crystal & space group & functional & imaginary part of the relative permittivity at 633 nm \\
\hline
Rh$_{4}$AlSi$_{3}$ & R3 & ML-r²SCAN & 13 \\
Y$_{6}$SnHg$_{2}$S$_{3}$ & C2/m & ML-r2SCAN+rVV10 & 12 \\
La$_{4}$Al$_{4}$Br$_{5}$ & C2/m & ML-r2SCAN+rVV10 & 10 \\
Mo$_{2}$TcSi & P4$_{2}$/n & ML-r²SCAN & 32 \\
AuAgSn & F-43m & ML-r²SCAN & 4 \\
Nb$_{2}$Mg$_{3}$AsGe$_{4}$ & P-4m2 & ML-r²SCAN & 22 \\
Np$_{6}$Mn$_{46}$Ga$_{3}$Si$_{15}$ & P2$_{1}$/m & ML-r²SCAN & 23 \\
YPdGa4 & Cmcm & ML-r²SCAN & 29 \\
Ho$_{4}$Al$_{3}$Cr$_{4}$Cu$_{4}$Ni$_{4}$ & P1 & ML-r²SCAN & 22 \\
Mg$_{5}$ReNi$_{2}$Ir$_{8}$ & P-3m1 & ML-r²SCAN & 27 \\
Cd$_{4}$CoSi$_{4}$Ru$_{3}$Rh$_{4}$ & F-43m & ML-r²SCAN & 18 \\
Ca2Pt6B & P4/mmm & ML-r²SCAN & 31 \\
TePdSb$_{4}$ & P3m1 & ML-r²SCAN & 35 \\
ordered Ta$_{0.5}$Nb$_{0.5}$Hf$_{3}$ & Amm2 & ML-r²SCAN & 23 \\
NiPd$_{7}$Ru$_{12}$Pt$_{19}$ & P2$_{1}$/m & ML-r²SCAN & 30 \\
YNiZn$_{3}$ & Cmmm & ML-r²SCAN & 12 \\
Ti$_{4}$RuGe & P-3m1 & ML-r²SCAN & 25 \\
Ga$_{3}$CuTe & P2$_{1}$/m & ML-r²SCAN & 30 \\
ScInN & Cmm2 & ML-r²SCAN & 11 \\
Tc3O & P21/m & ML-r²SCAN & 33 \\
SrV$_{6}$SnAs$_{3}$P$_{7}$ & C2/m & ML-r²SCAN & 16 \\
BaLaNi4 & F-43m & ML-r²SCAN & 21 \\
Zr$_{2}$Au$_{2}$Ba & P4$_{2}$/mnm & ML-r²SCAN & 18 \\
CaGdMg3Zn16Bi3 & Im-3m & ML-r²SCAN & 32 \\
Mo2Au5Sb5 & C2/m & ML-r²SCAN & 27 \\
Sr$_{2}$AgAu$_{3}$Mg$_{4}$ & P-4m2 & ML-r²SCAN & 10 \\
La$_{2}$RuAgN & P4/mmm & ML-r²SCAN & 17 \\
WRhAl$_{2}$ & Cmme & ML-r²SCAN & 21 \\
Ti12Cr2IrN7 & C2/m & ML-r²SCAN & 22 \\
Pd$_{7}$MgAs$_{2}$ & I4/mmm & ML-r²SCAN & 19 \\
Ti$_{5}$Nb$_{5}$As$_{6}$ & Amm2 & ML-r²SCAN & 25 \\
Ni$_{2}$Mo$_{12}$RuRh$_{3}$ & P2/m & ML-r²SCAN & 38 \\